Approximate values: calculated results with some random noise added.

Within approximate r²SCAN+rVV10, the W_sep for a cubic PbSe(110)/monoclinic Ba2TiO4(10-1) junction comes to 0.74 J/m2.
For BiOCl/In2Se3-oct bilayer, we find the approximate r²SCAN+rVV10 with HSE06 band edges band offset CBM(top layer) − CBM(bottom layer) to be 0.44 eV.
Note that the approximate r²SCAN+rVV10 with HSE06 band edges n-type SBH for the face-centered cubic Pt(100)/cubic Hg3S2Cl2(100) interface (remark: this method failed a lab check: a barrier's change between two metals on one substrate) is about 0.6 eV.
The approximate DFT-r2SCAN metastable E(+6/+5) - E_VBM for C on O's site in monoclinic HfO2 (P21/c) (remark: the host may rearrange around C_O(+6); C_O(+6) may not be converged) is 2.08 eV.
The table lists the approximate DFT-HSE06 pairing energy for neutral defects (energy released on pairing) for Al on Hf's site next to Si on Hf's site in HfO2 (Pca21) as 0.6 eV.
The table lists the approximate r²SCAN (Ansatz, on VASP's structure, k points: 4) electron injection barrier shift for As_Si at the a-Ti0.50Si0.50/Si contact (plane 3, site 4, 4 Si neighbours, sample 14) as -0.10 eV.
If you need the p-type SBH for 1L BiOI supported on VTe2 (remark: this method failed a lab check: a barrier's change between two contacts, against spectra), approximate r²SCAN+rVV10 with HSE06 band edges gives about 1.99 eV.
If you need the substitutional impurity energy on the phosphorus site in the sixth atomic plane of InP, referenced to the principal interface site for C in place of As or P at the interface of In0.5Ga0.5As on InP(001) (1.43×10¹⁴ per cm²), approximate DFT-r2SCAN gives 0.25 eV.
Within approximate DFT-HSE06, the E_CBM - E(+1/0) for the tin-tungsten pair (Sn_Hf–W_Hf) in baddeleyite-type HfO2 comes to 2.1 eV.
For the E(+1/0) - E_VBM for antisite silicon on the carbon sublattice (Si_C) in 4H-SiC, the approximate DFT-r2SCAN value is about 0.31 eV.
For the Mg impurity in Ta at T = 850 K, approximate DFT-r2SCAN gives the Gibbs energy of GB segregation as about -0.42 eV.
For the migration barrier along [0 0 1] for Pt migration by the interstitial mechanism in ZrSiO4 (I41/amd, zircon-type, charge +2), the approximate DFT-r2SCAN value is 0.65 eV.
If you need the solute segregation energy ΔE_seg referenced to a bulk-like site in Si for F_i at the GaP/Si(001) heterointerface (1.69×10¹⁴ per cm²), approximate DFT-HSE06 gives -0.29 eV.
The p-type SBH obtained with approximate r²SCAN with HSE06 band edges for the interface between Rh and CdTe(001) (remark: this method failed a lab check: a barrier's change between two contacts on one III–V crystal; this method failed a lab check: a barrier's change between two nitrides or other such compounds on Si or Ge) is 1.11 eV.
In the case of WSTe on MoTeS (remark: unreliable, as it has next to no gap; this method failed a lab check: barrier for holes), the band offset VBM(bottom layer) − VBM(top layer) from approximate r²SCAN+rVV10 with HSE06 band edges is about -0.59 eV.
The approximate DFT-HSE06 prediction for the pairing energy for (F_O-V_Mg)′ formed from F_O^• + V_Mg′′ (energy released on pairing) of the fluorine-vacancy pair (F_O–V_Mg) in B1 MgO is 1.34 eV.
System: W(110) on BN(0001) (layered boron nitride structure); functional: approximate r²SCAN+rVV10 with HSE06 band edges; n-type SBH: 2.45 eV.
